Estimated by a model fitted to DFT

Task: estimate the estimated HSE06 result for N_i–Bi_Si in 4H-SiC (P63mc).
Answer: binding energy (isolated defects minus complex) for Bi_Si (q = -1) + N_i (q = -1) ⇌ (Bi_Si-N_i) (q = -2) -0.01 eV

Task: estimate the ML-predicted HSE06 result for Fe_i–S_O in sapphire (Al2O3).
Answer: binding energy (isolated defects minus complex) for S_O (q = +1) + Fe_i (q = +3) ⇌ (S_O-Fe_i) (q = +4) -0.37 eV

Q: What does ML-predicted HSE06 give for V_O–Sr_Y in cubic Y2O3 (Ia-3)?
A: The binding energy (isolated defects minus complex) for Sr_Y (q = -1) + V_O (q = +2) ⇌ (Sr_Y-V_O) (q = +1) is 0.89 eV.

Q: What does ML-HSE06 give for Si_Hf–C_Hf in monoclinic HfO2?
A: The binding energy (isolated defects minus complex) for C_Hf (q = +1) + Si_Hf (q = +1) ⇌ (C_Hf-Si_Hf) (q = +2) is 1.21 eV.

Q: What does ML-estimated HSE06 give for Nb_Si–Hf_Si in low quartz (SiO2)?
A: The binding energy (isolated defects minus complex) for Hf_Si (q = 0) + Nb_Si (q = +1) ⇌ (Hf_Si-Nb_Si) (q = +1) is 0.13 eV.

Task: estimate the ML-estimated HSE06 result for Ni_i–Be_Ga in zincblende GaAs.
Answer: binding energy (isolated defects minus complex) for Be_Ga (q = -1) + Ni_i (q = +2) ⇌ (Be_Ga-Ni_i) (q = +1) 0.81 eV

Task: estimate the ML-estimated HSE06 result for Sb_Al–La_Al in wurtzite AlN (P63mc).
Answer: binding energy (isolated defects minus complex) for La_Al (q = 0) + Sb_Al (q = -2) ⇌ (La_Al-Sb_Al) (q = -2) 0.59 eV